Estimates for ideal, clean interfaces

Compound; Method; Remark; Result
trigonal AlPO4(0001) grown on hexagonal LiNbO2(0001); estimated r2SCAN+rVV10; -; work of interfacial separation 2.09 J/m²
hexagonal GaN(10-10) grown on orthorhombic Sr2Si(100); estimated r2SCAN+rVV10; -; work of interfacial separation 1.6 J/m²
tetragonal BaNb4O6(100) grown on tetragonal Ba2Nb5O9(001); estimated r2SCAN+rVV10; -; work of interfacial separation 3.37 J/m²
W(111) [Pm-3n] grown on trigonal Ge2Sb2Te5(0001); estimated r2SCAN+rVV10; this method failed a lab check: work of separation; work of interfacial separation 3.13 J/m²
Pnma Cr3C2(001) on P6/mmm SrPd5(10-10); estimated r2SCAN+rVV10; -; work of interfacial separation 4.07 J/m²
hexagonal HfB2(11-20) grown on tetragonal Bi2O2Se(101); estimated r2SCAN+rVV10; this method failed a lab check: work of separation; work of interfacial separation 1.49 J/m²
Co-terminated CoSi(111) (FeSi type)–Re(0001) interface; estimated r2SCAN+rVV10; this method has passed no lab check, and failed one on pairs that react; work of separation (WoS) 4.2 J/m²
orthorhombic TaB(010) grown on cubic Mo3Si(100); estimated r2SCAN+rVV10; -; work of interfacial separation 5.05 J/m²
cubic ScNi2(100) grown on cubic ThGe(100); estimated r2SCAN+rVV10; -; work of interfacial separation 2.67 J/m²
RuB2(210) (ruthenium diboride type)–Pt(001) interface; estimated r2SCAN+rVV10; this method has passed no lab check, and failed one on pairs that react; work of separation (WoS) 4.39 J/m²
P63/mmc Hf(10-10) on P63/mmc WB2(0001); estimated r2SCAN+rVV10; -; work of interfacial separation 6.34 J/m²
cubic HfIr3(111) grown on tetragonal In(110); estimated r2SCAN+rVV10; -; work of interfacial separation 2.98 J/m²
R-3m PdCoO2(01-12) on P-3m1 MgAl2C2(0001); estimated r2SCAN+rVV10; this method failed a lab check: work of separation; work of interfacial separation 1.97 J/m²
orthorhombic Ge2ON2(110) grown on tetragonal ZnGa2S4(100); estimated r2SCAN+rVV10; -; work of interfacial separation 0.57 J/m²
cubic PdSb2(110) grown on cubic CoSi2(111); estimated r2SCAN+rVV10; -; work of interfacial separation 1.92 J/m²
cubic ScPt(110) grown on hexagonal NbAu2(10-11); estimated r2SCAN+rVV10; -; work of interfacial separation 3.08 J/m²
cubic YSb(100) grown on cubic Ag(111); estimated r2SCAN+rVV10; -; work of interfacial separation 1.3 J/m²
cubic CsBr(110) grown on trigonal GeO2(01-11); estimated r2SCAN+rVV10; -; work of interfacial separation 0.74 J/m²
tetragonal NbPd3(112) grown on orthorhombic GdScO3(110); estimated r2SCAN+rVV10; this method failed a lab check: work of separation; work of interfacial separation 2.12 J/m²
hexagonal Tm(0001) grown on cubic Li2Se(111); estimated r2SCAN+rVV10; this method failed a lab check: work of separation; work of interfacial separation 0.8 J/m²
rhombohedral RbSmS2(10-14) grown on cubic NbFeSb(110); estimated r2SCAN+rVV10; -; work of interfacial separation 1.17 J/m²
P-3m1 Ta2C(0001) on Fm-3m NiO(100); estimated r2SCAN+rVV10; this method failed a lab check: work of separation; work of interfacial separation 1.51 J/m²
hexagonal TiB2(0001) grown on orthorhombic PtF4(100); estimated r2SCAN+rVV10; this method failed a lab check: work of separation; work of interfacial separation 6.88 J/m²
tetragonal CdAs2(100) grown on monoclinic InTaO4(010); estimated r2SCAN+rVV10; -; work of interfacial separation 0.81 J/m²
tetragonal Hf5Te4(100) grown on cubic Co(100); estimated r2SCAN+rVV10; -; work of interfacial separation 1.98 J/m²
P42/mnm GeO2(100) on P-3m1 Nd2O3(01-11); estimated r2SCAN+rVV10; -; work of interfacial separation 1.5 J/m²
cubic TbMg(110) grown on cubic CoAl(110); estimated r2SCAN+rVV10; -; work of interfacial separation 2.72 J/m²
tetragonal CuAl2(211) grown on rhombohedral PdCoO2(0001); estimated r2SCAN+rVV10; -; work of interfacial separation 5.23 J/m²
cubic NdCd(100) grown on W(100) [Im-3m]; estimated r2SCAN+rVV10; -; work of interfacial separation 3.37 J/m²
Cr(110) on SiO2(001) (α-cristobalite structure); estimated r2SCAN+rVV10; this method failed a lab check: a work of adhesion's change between two substrates; work of separation (WoS) 2.47 J/m²
HfO2(001) [Pbca] grown on tetragonal K2PtCl4(001); estimated r2SCAN+rVV10; -; work of interfacial separation 0.28 J/m²
cubic FeCo(110) grown on orthorhombic LaScO3(100); estimated r2SCAN+rVV10; this method failed a lab check: work of separation; work of interfacial separation 1.68 J/m²